Surrogate-model predictions

Within surrogate r2SCAN+rVV10, a PrPt₂ (110)/ScPt₃ (100) stack is found to have a work of separation of 3.74 J/m².
a Pr (0001)/Fe₂B (211) stack was studied in surrogate r2SCAN+rVV10, where its work of separation equals 3.06 J/m².
Within surrogate r2SCAN+rVV10, the Ru (0001)/δ-MoN-type MoN (0001) interface (remark: this method has passed no lab check, and failed one on pairs that react) is found to have a work of separation of 3.97 J/m².
Within surrogate r2SCAN+rVV10, a RbDyO₂ (101̄4)/RbSmO₂ (101̄4) stack is found to have a work of separation of 1.46 J/m².
Ti(0001) on WO2(111) (tugarinovite structure) was studied in surrogate r2SCAN+rVV10 (remark: this method has passed no lab check, and failed one on pairs that react), where its work of separation equals 4.1 J/m².
the K (110)/Si-terminated 312 MAX-type Ti₃SiC₂ (0001) interface was studied in surrogate r2SCAN+rVV10 (remark: this method has passed no lab check, and failed one on pairs that react), where its work of separation equals 1.24 J/m².
a Pd₃Te₂ (021)/Ta₂Si (211) stack was studied in surrogate r2SCAN+rVV10, where its work of separation equals 3.14 J/m².
Within surrogate r2SCAN+rVV10, a Co₂FeGa (100)/MgAl₂O₄ (100) stack (remark: this method failed a lab check: work of separation) is found to have a work of separation of 2.43 J/m².
Within surrogate r2SCAN+rVV10, a GeS (001)/RbTbSe₂ (0001) stack is found to have a work of separation of 0.29 J/m².
a ThNi₂ (0001)/CuAl (001) stack was studied in surrogate r2SCAN+rVV10, where its work of separation equals 4.02 J/m².
a Cu (111)/RhSi (111) stack was studied in surrogate r2SCAN+rVV10, where its work of separation equals 3.34 J/m².
Within surrogate r2SCAN+rVV10, the Pt₃Sn (111)/CrB-type NbB (010) interface (remark: this method has passed no lab check, and failed one on pairs that react) is found to have a work of separation of 4.24 J/m².
La(111) on NbB(010) (CrB structure) was studied in surrogate r2SCAN+rVV10 (remark: this method has passed no lab check, and failed one on pairs that react), where its work of separation equals 3.09 J/m².
Within surrogate r2SCAN+rVV10, an Ag (111)/Ag₃Sn (021) stack is found to have a work of separation of 1.99 J/m².
Within surrogate r2SCAN+rVV10, a FeCo (110)/HoRh (111) stack is found to have a work of separation of 3.45 J/m².
Within surrogate r2SCAN+rVV10, Pm-3m VRh3(100) on Cmc21 SrBi2Ta2O9(100) (remark: this method failed a lab check: work of separation) is found to have a work of separation of 3.34 J/m².
P4/mmm FeNi(001) on Fm-3m PbF2(110) was studied in surrogate r2SCAN+rVV10 (remark: this method failed a lab check: work of separation), where its work of separation equals 1.14 J/m².
Within surrogate r2SCAN+rVV10, the Ca (001)/tugarinovite-type WO₂ (100) interface (remark: this method has passed no lab check, and failed one on pairs that react) is found to have a work of separation of 2.15 J/m².
an YB₆ (110)/VB₂ (101̄1) stack was studied in surrogate r2SCAN+rVV10, where its work of separation equals 2.64 J/m².
Within surrogate r2SCAN+rVV10, a PdTe (0001)/LaRu₂ (111) stack is found to have a work of separation of 3.08 J/m².
Within surrogate r2SCAN+rVV10, a Sc₂O₂S (0001)/GdGaO₃ (110) stack is found to have a work of separation of 1.21 J/m².
Within surrogate r2SCAN+rVV10, a TlErS₂ (0001)/Fe₂O₃ (0001) stack is found to have a work of separation of 0.44 J/m².
Within surrogate r2SCAN+rVV10, P4/mmm TiAlN2(110) [rock salt (100)] on Fm-3m SrTe(100) (remark: this method failed a lab check: work of separation) is found to have a work of separation of 0.48 J/m².
Within surrogate r2SCAN+rVV10, a ZnAl₂O₄ (111)/LaGaO₃ (110) stack is found to have a work of separation of 2.96 J/m².
Within surrogate r2SCAN+rVV10, a Ru₇B₃ (112̄0)/SnO₂ (110) stack (remark: this method failed a lab check: work of separation) is found to have a work of separation of 2.04 J/m².
a ScGe (010)/CaF₂ (111) stack was studied in surrogate r2SCAN+rVV10 (remark: this method failed a lab check: work of separation), where its work of separation equals 0.56 J/m².
a TiNiSn (110)/LiRhO₂ (101̄4) stack was studied in surrogate r2SCAN+rVV10, where its work of separation equals 3.05 J/m².
Within surrogate r2SCAN+rVV10, a NbP (001)/Sr₄P₂O (110) stack (remark: this method failed a lab check: work of separation) is found to have a work of separation of 1.23 J/m².
Within surrogate r2SCAN+rVV10, the Pb (001)/rock salt-type KCl (110) interface (remark: this method failed a lab check: a work of adhesion's change between two substrates) is found to have a work of separation of 0.28 J/m².
a NdCd (111)/Mo₅Si₃ (101) stack was studied in surrogate r2SCAN+rVV10, where its work of separation equals 3.08 J/m².
R-3m NaYS2(0001) on P-3m1 SrMg2Sb2(0001) was studied in surrogate r2SCAN+rVV10, where its work of separation equals 0.47 J/m².
the RuAl (110)/Ti-terminated Mn5Si3-type Ti₅Si₃ (101̄1) interface was studied in surrogate r2SCAN+rVV10 (remark: this method has passed no lab check, and failed one on pairs that react), where its work of separation equals 4.11 J/m².